Ag₂Ni₄Al₂₇ (P-4m2, no. 115), (001) slab / an ML model of the study of adsorption in HSE06 (starting from r2SCAN's structures) / adsorption energy of CO by HSE06 -0.71 eV
Mn₅Cr₃Sb₃O₂₂ (P4₂/mnm, no. 136), (101) slab / ML-RPBE / adsorption energy of H by RPBE -1.47 eV
TiTa₂S₄ (Cm, no. 8), (001) slab / ML-RPBE / adsorption energy of N by RPBE -0.78 eV
MgMnTe₂ (I-42d, no. 122), (102) slab / an ML model of the study of adsorption in HSE06 (starting from r2SCAN+rVV10's structures) / adsorption energy of S by HSE06 0.37 eV